Estimates, from a fitted model

For each compound: ML-estimated total thermal conductivity [W/m·K]; ML-estimated ΔH_f [eV per atom]; ML-estimated bulk modulus [GPa]; ML-estimated atomic volume [Å³]; ML-estimated nanoindentation hardness [gigapascals]
O13Si2Y6: 3.40, -3.79, 140, 13.14, 9.2
CsGdO8W2: 2.52, -2.69, 90, 14.64, 4.43
SiAg3P7: 1.60, -0.13, 72, 19.04, 5.6
Gd2S7Sn2: 0.99, -1.35, 72, 21.7, 3.11
Sr8CaSnO7: 1.39, -2.60, 67, 20.8, 4.30
Al0.4O2Sn0.6: 27.5, -2.39, 220, 10.71, 12.8
LiY0.8Lu0.2F4 (I41/a): 4.72, -4.05, 80, 11.90, 2.64
Ag3Br3IRb3S: 0.302, -1.11, 20, 31.9, 0.54